CeTiSe2O8 (space group P2/c)
functional: ML-HSE06
predicted electronic band gap: 2.52 eV

Ba3Ge2As4 (space group C2/m)
functional: ML-HSE06
predicted electronic band gap: 0.00 eV

SbTaO4 (space group P2/c)
functional: ML-G0W0 with spin-orbit coupling
predicted electronic band gap: 4.17 eV

NaMnS2 (space group Pnnm)
functional: ML-HSE06
predicted electronic band gap: 1.43 eV

Ba4Na2SiCO9 (space group P-1)
functional: ML-HSE06
predicted electronic band gap: 5.36 eV

GaAsSeS (space group C2/c)
functional: ML-HSE06
predicted electronic band gap: 1.43 eV

Na3Sn2GeP3 (space group P31m)
functional: ML-HSE06
predicted electronic band gap: 1.02 eV

ZnCoMn3O8 (space group C2/m)
functional: ML-HSE06
predicted electronic band gap: 2.19 eV

LaScTeO6 (space group P312)
functional: ML-HSE06
predicted electronic band gap: 5.12 eV

CsKIr2Pb4Cl12 (space group R3)
functional: ML-HSE06
predicted electronic band gap: 3.33 eV

Ca10H10CoN4O4 (space group P2_1/c)
functional: ML-HSE06
predicted electronic band gap: 3.11 eV

Mg8Al8Sn7Ge9AsN31 (space group P1)
functional: ML-HSEsol
predicted electronic band gap: 2.12 eV

LaPF8 (space group P21/m)
functional: ML-HSE06
predicted electronic band gap: 9.22 eV

Li2Ni5H3 (space group I4/mmm)
functional: ML-HSE06
predicted electronic band gap: 0.00 eV

TaS3 (space group P-1)
functional: ML-G0W0 with spin-orbit coupling
predicted electronic band gap: 0.92 eV

Fr6BeGe8 (space group Fmm2)
functional: ML-HSE06
predicted electronic band gap: 1.63 eV

Y2Zn2SbAsO2 (space group R3m)
functional: ML-HSE06
predicted electronic band gap: 0.84 eV

Be10Si3O16 (space group Pmn2_1)
functional: ML-HSE06+D3
predicted electronic band gap: 8.47 eV

YAg2BiSe4 (space group Amm2)
functional: ML-HSE06
predicted electronic band gap: 0.92 eV

SrAgO2 (space group Pnma)
functional: ML-HSE06
predicted electronic band gap: 0.68 eV

Ag2Be2SnS5 (space group Cc)
functional: ML-HSE06
predicted electronic band gap: 2.03 eV

Li7Ba6Cu3MgGe4Si2S24 (space group P2)
functional: ML-HSE06
predicted electronic band gap: 2.94 eV

Mg2Ba2ZnSe5 (space group C2)
functional: ML-HSE06
predicted electronic band gap: 2.89 eV

(SeF3)(BF4) (space group P2_13)
functional: ML-HSE06
predicted electronic band gap: 7.58 eV